# Properties predicted by machine learning

Task: estimate the ML-r2SCAN result for La2CaRuSb3 (space group Pmmm).
Answer: size of the spin polarisation at Fermi level 2.2 %

Task: estimate the ML-r2SCAN result for Co2Pd2YAs (space group P6/mmm).
Answer: size of the spin polarisation at Fermi level 0.3 %

Task: estimate the ML-r2SCAN result for Mg3Al6InRu8Pt18 (space group C2/m).
Answer: size of the spin polarisation at Fermi level 1.1 %

Q: What does ML-r²SCAN+rVV10 give for U3ScSb5 (space group P63/mcm)?
A: The size of the spin polarisation at Fermi level is 26.9 %.